These calculated values have been blurred a little, so none is exact.

For a Ga0.4375Al0.5625Sb/AlSb0.9375As0.0625 heterostructure, coherently strained to (001)-oriented InAs, the electron barrier from the first layer into the second at the approximate HSE06 + SOC level of theory is about 0.18 eV.
We report the approximate r2SCAN with hybrid band edges electron barrier for the amorphous Zn0.7Ti0.3O1.3/GaN heterojunction (remark: a learned potential made the glass; this method failed a lab check: barrier for electrons) as 0.45 eV.
If approximate r²SCAN is used for Ta diffusing interstitially in zincblende ZnTe (charge state +1, unpaired electrons: 2) (remark: The search reached its limit of time before it had tried every likely hop, so a lower path is likelier than usual), the resulting migration barrier (in all three dimensions) is about 0.80 eV.
Note that the approximate r2SCAN (VASP, relaxed, cells: 2) segregation energy from the bulk for sulfur replacing silicon at site 4 (surrounded by 1 Co and 4 Si) in atomic plane 2 of sample 2 of an amorphous Co0.50Si0.50 contact on silicon is -1.95 eV.
With exchange and correlation described by approximate r²SCAN, the free energy of segregation to grain boundaries for In in Mo at 750 K is about -0.99 eV.
For a defect pair of O-site S and a missing Ga atom in β-Ga2O3 (remark: S_O–v_Ga(+5) may not be converged; S_O–v_Ga can rearrange into a lower defect; S_O(+4) may not be converged; the host may rearrange around S_O(+4); v_Ga(+1) can rearrange into a lower defect; the host may rearrange around v_Ga(+1); v_Ga can rearrange into a lower defect), approximate HSE gives the binding energy (positive if they attract) (S_O(+4) + v_Ga(+1) → S_O–v_Ga(+5)) as 7.54 eV.
What does approximate r²SCAN give for the top of the highest hop in which the guest moves of Cu migration by the vacancy mechanism in Rh (Fm-3m, fcc, on Rh's site, paired with a vacancy of Rh)? about 1.03 eV.
System: a defect pair of Ga-site Mn and a missing Ga atom in wurtzite GaN; functional: approximate HSE; binding energy (positive if they attract) (Fermi level at mid-gap): about 0.57 eV.
